trigonal K3InV2O8 (P-3m1, trigonal) | ML-r2SCAN shifted to the HSE06 gap | refractive index perpendicular to the c axis at 589 nm 1.9
cubic Cs6K3Sc3SbBr21 (Fm-3m, cubic) | ML-r2SCAN+rVV10 | Poisson's ratio σ 0.29
monoclinic PdHf4S8 (C2/m, monoclinic) | ML-DFT-r2SCAN | stiffness coefficient c33 96 GPa
orthorhombic Cr6C2Te(011) surface (Amm2, orthorhombic) | ML-DFT-r2SCAN | azimuthally averaged tensile surface stress 0.8 N/m